# Approximate values from a learned model for possibly hypothetical materials (not first-principles results)

We ran ML-r2SCAN on amorphous Fe69Ge22Ta9 oxide (remark: a learned potential made the glass) and found that its formation energy per atom is -2.3 eV/atom.

We ran ML-r2SCAN on PbHg2SeO6 (R3, #146) and found that its low-frequency dielectric constant is 24.

We ran ML-r2SCAN on a (11-23)-oriented SrCaTiNbO6 surface (R3m, #160) and found that its work function φ is 2.8 eV.

When an orthorhombic CsO(011)/tetragonal KInTe2(110) heterostructure, coincidence cell 2 is calculated with ML-r2SCAN+rVV10 with HSE06 band edges, the hole barrier from the film into the substrate is 0.2 eV.

We ran ML-r2SCAN on Mn4V3Ga2GeC2 (P-1) and found that its plasma frequency ωp is 1.8 eV.

When monolayer BiOBr on Ta(110) is calculated with ML-r2SCAN+rVV10 with HSE06 band edges (remark: this method failed a lab check), the n-type SBH is -0.6 eV.

We ran ML-r2SCAN on amorphous Al$_{24.4}$B$_{8.8}$Bi$_{6.8}$O$_{60}$ (remark: a learned potential made the glass) and found that its DC dielectric constant is 10.

We ran ML-r2SCAN on a (001)-oriented C14H16N4O4Sn surface (P-1, #2) and found that its ionization potential is 5.5 eV.